Approximate values: calculated results with some random noise added.

The approximate HSE06 value of the binding energy (positive if they attract) (N_O(-1) + Ti_In(+1) → N_O–Ti_In(0)) for the complex formed by O-site N and In-site Ti in bixbyite In2O3 is about 0.68 eV.
The binding energy (positive if they attract) (N_O(-1) + Y_Hf(-1) → N_O–Y_Hf(-2)) for N on O's site next to Y on Hf's site in monoclinic HfO2 (P21/c), according to approximate PBE0, is about -0.2 eV.
This section concerns B20 PdGa (100) deposited on orthorhombic AlGaN2 (010) [wurtzite (10-10)] (remark: this method failed a lab check: a barrier's change between two metals on one substrate), whose electron barrier in approximate r2SCAN+rVV10 with HSE06 band edges is about 1.89 eV.
In the approximate r2SCAN description of Al on C's site next to Si on C's site in C (Fd-3m), the transition level above valence band (-1/-3) is 4.8 eV.
We consider vacancy-assisted diffusion of substitutional Ru on Ti sites in rock-salt TiC (remark: The search reached its limit of time before it had tried every likely hop, so a lower path is likelier than usual; The C atoms round a vacancy of Ti can bond to each other in many ways, of which a search meets only some), for which the approximate r2SCAN top of the highest hop in which the guest moves is about 5.4 eV.
Note on interstitial Cl diffusion in ordered zinc-blende In0.5Ga0.5As (singly negative) (remark: The lowest form's or the saddle's largest moves, in the smaller cell and then in HSE06, add up to over 0.8 Å, so HSE06's value is less sure): migration barrier (within the (0 0 1) plane) with approximate HSE06 is about 0.54 eV.
Approximate LDA (VASP, on a learned potential's structure, mesh ang: 32) | the ruthenium (10-11) grain boundary containing interstitial nitrogen (site 2) and interstitial carbon (site 3) | segregation energy per defect | -0.58 eV
For the tetragonal PrSF (001)/tetragonal LaOF (001) heterointerface (remark: 4f levels left out), approximate r2SCAN+rVV10 with HSE06 band edges gives the valence offset (film less substrate) as about 0.77 eV.
Within approximate HSE06, the migration barrier (within the (0 0 1) plane) for interstitial In diffusion in hexagonal BN (singly positive) comes to 0.14 eV.
In this work, the metastable transition level below conduction band (+1/0) for the complex formed by substitutional Bi and interstitial Cl in c-Si at the approximate HSE06 level is 0.63 eV.
Q: What is the approximate r2SCAN+rVV10 with HSE06 band edges hole barrier for hexagonal SrAg5 (10-10) deposited on trigonal SrZn2P2 (0001) (remark: this method failed a lab check: a barrier's change between two metals on one substrate)? A: 1.41 eV.
For the complex formed by Ga-site Si and In-site Sn in InGaZnO4 (P2/m, an ordered alloy), the binding energy (positive if they attract) (Fermi level at mid-gap) at the approximate HSE06 level of theory is about -0.26 eV.
Q: What is the approximate HSE06 binding energy (positive if they attract) (between neutral defects) for the complex formed by S-site O and W-site Re in 2H-WS2 (remark: the donor level of Re_W is probably too deep)? A: about -0.70 eV.
Our approximate r2SCAN with HSE06 band edges estimate of the hole barrier for a ScGa2 contact to AlGaN2 (0001) (remark: this method failed its lab check) is 2.41 eV.
